At the ML-r2SCAN+U level, Rb2Pr7Sm7Sc2Ru4 in C2, monoclinic shows a hydrostatic bulk modulus of 24 GPa.